Machine-learning estimates, not calculations

cubic PtSn₂(111)/H-phase Ti₂AlN(0001) stack by ML-r²SCAN+rVV10 → work of separation 2.89 J/m²
Sr(111) on LaInO3(010) (orthorhombic perovskite structure) by ML-r²SCAN+rVV10 (remark: this method failed a lab check: a work of adhesion's change between two substrates) → work of separation 3.12 J/m²
WC-type ZrTe(101̄1)/cubic CsBr(110) stack by ML-r²SCAN+rVV10 (remark: this method failed a lab check: work of separation) → work of separation 0.59 J/m²
orthorhombic ScSi(010)/body-centered cubic Ta(111) stack by ML-r²SCAN+rVV10 → work of separation 3.36 J/m²
Pm-3m TmIn3(110) on P63/m Si3N4(10-10) by ML-r²SCAN+rVV10 (remark: this method failed a lab check: work of separation) → work of separation 2.37 J/m²
hexagonal YB₂(112̄0)/TiO₂(101) [P4₂/mnm] stack by ML-r²SCAN+rVV10 (remark: this method failed a lab check: work of separation) → work of separation 1.45 J/m²
hexagonal Be(101̄0)/cubic RuGe(100) stack by ML-r²SCAN+rVV10 (remark: this method failed a lab check: work of separation) → work of separation 3.64 J/m²
cubic LuRh₂(110)/HfO₂(010) [Pbca] stack by ML-r²SCAN+rVV10 (remark: this method failed a lab check: work of separation) → work of separation 2.02 J/m²
MgCu2-type YNi₂(111)/cubic LaPd₃(110) stack by ML-r²SCAN+rVV10 → work of separation 3.41 J/m²
hexagonal Ti(0001)/orthorhombic Sr₂Si(100) stack by ML-r²SCAN+rVV10 (remark: this method failed a lab check: work of separation) → work of separation 1.62 J/m²
cubic ZnS(110)/cubic Ag₂MoO₄(110) stack by ML-r²SCAN+rVV10 → work of separation 0.9 J/m²
hexagonal HfB₂(101̄1)/orthorhombic IrGe(011) stack by ML-r²SCAN+rVV10 → work of separation 3.01 J/m²
hexagonal HfB₂(112̄0)/apatite Ca₅P₃O₁₂F(112̄0) stack by ML-r²SCAN+rVV10 (remark: this method failed a lab check: work of separation) → work of separation 1.38 J/m²
tetragonal TaMoN(001)/cubic CeO₂(110) stack by ML-r²SCAN+rVV10 (remark: this method failed a lab check: work of separation) → work of separation 1.86 J/m²
tetragonal Zr₅Te₄(100)/cubic Ca(110) stack by ML-r²SCAN+rVV10 → work of separation 1.12 J/m²
orthorhombic CoB(001)/cubic InSb(110) stack by ML-r²SCAN+rVV10 (remark: this method failed a lab check: work of separation) → work of separation 1.97 J/m²
orthorhombic CoB(210)/hexagonal TlInS₂(101̄2) stack by ML-r²SCAN+rVV10 (remark: this method failed a lab check: work of separation) → work of separation 1.5 J/m²
I4/mmm Pt2Si(101) on Fm-3m PbTe(111) by ML-r²SCAN+rVV10 (remark: this method failed a lab check: work of separation) → work of separation 1.08 J/m²
hexagonal Ru(101̄1)/tetragonal AgTaF₆(001) stack by ML-r²SCAN+rVV10 (remark: this method failed a lab check: work of separation) → work of separation 1.13 J/m²
tetragonal Pt₂Si(112)/Pu2C3-type Y₂C₃(110) stack by ML-r²SCAN+rVV10 → work of separation 2.83 J/m²
hexagonal Ti₂InN(101̄0)/H-phase Ti₂AlN(101̄0) stack by ML-r²SCAN+rVV10 → work of separation 4.04 J/m²
orthorhombic ScSi(001)/orthorhombic PdSi(101) stack by ML-r²SCAN+rVV10 → work of separation 2.27 J/m²
monoclinic ZrS₃(001)/hexagonal SrIn₂P₂(0001) stack by ML-r²SCAN+rVV10 → work of separation 1.11 J/m²
hexagonal Tm(0001)/cubic ZnTe(100) stack by ML-r²SCAN+rVV10 (remark: this method failed a lab check: work of separation) → work of separation 2.02 J/m²